Calculated results with some random noise added

## orthorhombic HfO$_2$ in Pca2$_1$, no. 29, substitutional Mg impurity at the Hf site adjacent to a substitutional C impurity at the O site
approximate HSE06 results
remark: the host may rearrange around Mg_Hf(0)
E$_b$ (energy released on pairing) for neutral defects: 4.89 eV

## α-Al2O3 in R-3c, Ge on Al's site next to La on Al's site
approximate HSE06 results
remark: some electrons of Ge_Al–La_Al(-3) may be the host's own
ε(-1/-3) − E$_v$: 7.84 eV

## zinc-blende AlAs in F-43m, O on As's site next to Te on As's site
approximate HSE06 results
remark: the host may rearrange around O_As–Te_As(0)
E$_b$ (energy released on pairing) for (O$_\text{As}$-Te$_\text{As}$)[0] formed from O$_\text{As}$[-1] + Te$_\text{As}$[+1]: 0.54 eV

## α-quartz SiO2 in P3221, S on O's site next to a vacancy of Si
approximate HSE06 results
ε(+2/0) − E$_v$: 3.69 eV

## zinc blende GaAs, substitutional Zn impurity at the Ga site adjacent to a substitutional Zn impurity at the Ga site
approximate HSE06 results
E$_b$ (energy released on pairing) for Fermi energy at the valence band edge: -0.05 eV

## wurtzite AlN in P63mc, C on N's site next to Li on Al's site
approximate HSE06 results
remark: C_N–Li_Al can rearrange into a lower defect
E$_b$ (energy released on pairing) for neutral defects: 1.05 eV

## 4H-SiC, substitutional B impurity at the Si site adjacent to a substitutional Al impurity at the Si site
approximate HSE06 results
ε(-1/-2) − E$_v$: 1.14 eV

## diamond-cubic Ge in Fd$\bar{3}$m, no. 227, substitutional Sn dopant adjacent to a substitutional Si dopant
approximate HSE06 results
E$_b$ (energy released on pairing) for (Si$_\text{Ge}$-Sn$_\text{Ge}$)[0] formed from Si$_\text{Ge}$[0] + Sn$_\text{Ge}$[0]: -0.62 eV

## wurtzite GaN, substitutional Mn impurity at the Ga site adjacent to a substitutional Li impurity at the Ga site
approximate HSE06 results
E$_b$ (energy released on pairing) for (Li$_\text{Ga}$-Mn$_\text{Ga}$)[0] formed from Li$_\text{Ga}$[-1] + Mn$_\text{Ga}$[+1]: 1.22 eV

## cubic Y$_2$O$_3$, substitutional N impurity at the O site
approximate HSE06 results
acceptor ionization energy (0/-1): 2.67 eV

## beta-Ga$_2$O$_3$ in C2/m, no. 12, Li at an interstitial site adjacent to a substitutional C impurity at the O site
approximate HSE06 results
E$_b$ (energy released on pairing) for (C$_\text{O}$-Li$_\text{i}$)[+1] formed from C$_\text{O}$[0] + Li$_\text{i}$[+1]: 0.46 eV

## monoclinic ordered Hf$_{0.5}$Zr$_{0.5}$O$_2$ in Pc, no. 7, H at an interstitial site adjacent to a substitutional Sr impurity at the Hf site, alloy in an ordered configuration
approximate HSE06 results
remark: the host may rearrange around Sr_Hf–H_i(+2); the host may rearrange around Sr_Hf(+1)
E$_b$ (energy released on pairing) for (Sr$_\text{Hf}$-H$_\text{i}$)[+2] formed from Sr$_\text{Hf}$[+1] + H$_\text{i}$[+1]: 0.21 eV

## tetragonal SrTiO$_3$, S$_\text{i}$ migration, charge state +2
approximate r2SCAN results
3D migration barrier: 1.28 eV

## β-Si$_3$N$_4$, S$_\text{i}$ migration, charge state -2
approximate HSE06 results
E$_m$ along [0 0 1]: 0.12 eV

## bixbyite In$_2$O$_3$, Br$_\text{i}$ migration, charge state +1
approximate HSE06 results
3D migration barrier: 1.46 eV

## monoclinic ZrO2 in P21/c, Ge on Zr's site next to a vacancy of O
approximate HSE06 results
E$_b$ (energy released on pairing) for neutral defects: 2.26 eV

## InGaZnO4 in P2/m, Sn on Ga's site next to a vacancy of Zn, an ordered alloy
approximate HSE06 results
remark: the host may rearrange around Sn_Ga–v_Zn(+2); a lower state of Sn_Ga–v_Zn(+2) may be missing
E$_c$ − ε(+2/-1): 1.75 eV

## wurtzite ZnO, substitutional Mg impurity at the Zn site adjacent to a substitutional Ag impurity at the Zn site
approximate HSE06 results
E$_b$ (energy released on pairing) for (Ag$_\text{Zn}$-Mg$_\text{Zn}$)[+1] formed from Ag$_\text{Zn}$[+1] + Mg$_\text{Zn}$[0]: 0.07 eV